ML estimates:

Li₅AgCl₆ (space group C2/m) was studied in ML-r2SCAN, where its hole effective mass equals 2.60 m0. Y₂SiAt₂ (space group R3̄m) was studied in ML-r2SCAN+rVV10, where its hole effective mass equals 0.75 m0. Within ML-r2SCAN+rVV10, C₁₄H₁₄Cl₂N₄Ca (space group P2/c) is found to have a hole effective mass of 5.9 m0. LiCd₂Zn₂AlS₆ (space group P2₁) was studied in ML-r2SCAN+rVV10, where its hole effective mass equals 1.40 m0.